Neural-network predictions for possibly hypothetical materials.

When a (1 0 0)-oriented cubic Mn3Sb surface [Pm-3m] is calculated with ML-DFT-r2SCAN, the work function φ is 3.85 eV.

When orthorhombic C6H8N4 [Pna21] is calculated with ML-r2SCAN+rVV10, the average electron effective mass is 2.9 m₀.